ML estimates for real and hypothetical materials.

Ti₃C₂Cl₂ contact to ML BiOCl by ML-r2SCAN+rVV10 -> rigid work of separation 0.2 J m-2